# Estimates from a network trained on simulations for real and hypothetical materials (not simulated directly)

ML-DFT-r2SCAN run on Au3Sr–HfO2 interface (remark: a learned potential made the glass) finished: unrelaxed W_sep = 1.72 J/m2
ML-DFT-r2SCAN run on crystalline Hf3Tl–HfO2 interface (remark: a learned potential made the glass) finished: unrelaxed W_sep = 3.64 J/m2
ML-DFT-r2SCAN run on largely disordered SrZr–HfSiO4 interface, interfacial oxygen 4.5 nm⁻² (remark: a learned potential made the glass) finished: unrelaxed W_sep = 2.72 J/m2
ML-DFT-r2SCAN run on Ta3V on amorphous HfO2 (remark: a learned potential made the glass) finished: unrelaxed W_sep = 3.46 J/m2
ML-DFT-r2SCAN run on largely disordered Ca3Ba on amorphous HfO2 (remark: a learned potential made the glass) finished: unrelaxed W_sep = 2.89 J/m2
ML-DFT-r2SCAN run on Os3Mg on amorphous Al2O3 with 7 O/nm² between them (remark: a learned potential made the glass) finished: unrelaxed W_sep = 2.63 J/m2
ML-DFT-r2SCAN run on FeRh–SiO2 interface (remark: a learned potential made the glass) finished: unrelaxed W_sep = 0.92 J/m2
ML-DFT-r2SCAN run on crystalline Ta3AlN4–ZrO2 interface (remark: a learned potential made the glass) finished: unrelaxed W_sep = 2.29 J/m2
ML-DFT-r2SCAN run on ReSi–ZrO2 interface, interfacial oxygen 7 nm⁻² (remark: a learned potential made the glass) finished: unrelaxed W_sep = 2.97 J/m2
ML-DFT-r2SCAN run on crystalline Ta3ZrC4 on amorphous Al2O3 (remark: a learned potential made the glass) finished: unrelaxed W_sep = 1.40 J/m2
ML-DFT-r2SCAN run on crystalline AlCaN2–HfO2 interface, interfacial oxygen 2 nm⁻² (remark: a learned potential made the glass) finished: unrelaxed W_sep = 3.48 J/m2
ML-DFT-r2SCAN run on crystalline Ta3NbC4–HfO2 interface, interfacial oxygen 2 nm⁻² (remark: a learned potential made the glass) finished: unrelaxed W_sep = 3.71 J/m2
ML-DFT-r2SCAN run on crystalline Ru3Sc–Al2O3 interface (remark: a learned potential made the glass) finished: unrelaxed W_sep = 3.40 J/m2
ML-DFT-r2SCAN run on MnTi on amorphous Al2O3 (remark: a learned potential made the glass) finished: unrelaxed W_sep = 3.31 J/m2
ML-DFT-r2SCAN run on Ni3Sr–HfO2 interface (remark: a learned potential made the glass) finished: unrelaxed W_sep = 2.26 J/m2
ML-DFT-r2SCAN run on crystalline Gd3Ca–HfO2 interface, interfacial oxygen 4.5 nm⁻² (remark: a learned potential made the glass) finished: unrelaxed W_sep = 3.68 J/m2